Q: What does ML-HSE06 give for N on O's site in Ga4SiO8 (space group C2/m) (remark: further charges may be stable)?
A: The (1+/0) CTL above the VBM is 0.66 eV.

Task: estimate the ML-r²SCAN with HSE06 band edges result for a Sr_Al center in Al2O3 (alumina) (space group R-3c) (remark: further charges may be stable).
Answer: (1+/0) CTL above the VBM 1.05 eV

Task: estimate the ML-r²SCAN+rVV10 with HSE06 band edges result for a H_i center in stannite Cu2CdGeTe4 (remark: further charges may be stable).
Answer: (1+/0) CTL above the VBM 0.55 eV

Task: estimate the ML-HSE06 result for a Va_P center in Cu4GeP8 (space group I4_1/a) (remark: further charges may be stable).
Answer: (1+/0) CTL above the VBM 0.57 eV